# Properties predicted by machine learning for possibly hypothetical materials (not simulated directly)

[ML-r2SCAN+rVV10] a-(SiO2)0.94(PbO)0.06 (remark: a learned potential made the glass): formation energy per atom = -2.92 eV atom⁻¹
[ML-r2SCAN+rVV10] amorphous Ta58Ge32Nb10 oxide (remark: a learned potential made the glass): formation energy per atom = -2.62 eV atom⁻¹